Estimates for ideal, clean interfaces

| Compound | Theory | Remark | Work of separation W_sep [J/m^2] |
|---|---|---|---|
| Au(111) covered by HfGe2(021) | estimated r²SCAN+rVV10 | - | 2.05 |
| BeO(0001)A covered by PrHg(111) | estimated r²SCAN+rVV10 | this method failed a lab check: work of separation | 2.03 |